vaterite-type gadolinium borate [No. 15] | ML-r2SCAN meta-GGA | high-frequency dielectric constant ε∞ (r2SCAN) 3.58
GaRhSe3 [R-3], at 300 K | ML-r2SCAN meta-GGA | lattice thermal conductivity κl in the absence of isotopic disorder 4.8 W/m·K